| compound | space group | case | functional | energy of formation [eV] |
|---|---|---|---|---|
| IrTi10Si3 | P63/mmc, no. 194 | neutral vacant Si site (Va_Si), Si-rich growth conditions | ML-r2SCAN | 3.87 |
| Ti6ON2 | P-31m, no. 162 | neutral vacant N site (Va_N), N-rich growth conditions | ML-r2SCAN | 4.40 |
| Ta4CN3 | Fmm2, no. 42 | neutral vacant N site (Va_N), N-rich growth conditions | ML-r2SCAN | 3.16 |
| Cd3HgS4 | P-43m, no. 215 | neutral vacant Hg site (Va_Hg), Hg-rich growth conditions | ML-r²SCAN+rVV10 | 3.05 |
| NiNb4Te8 | P63/mmc | neutral Te vacancy, Te-rich | ML-r²SCAN+rVV10 | 2.74 |
| Sc2Nb2SiC3 | P63/mmc | neutral Si vacancy, Si-rich | ML-r2SCAN | 1.32 |
| Ti4GaN3 | P63/mmc, no. 194 | neutral vacant Ti site (Va_Ti), Ti-rich growth conditions | ML-r2SCAN | 3.47 |
| OsSc | Pm-3m, no. 221 | neutral vacant Os site (Va_Os), Os-rich growth conditions | ML-r2SCAN | 0.76 |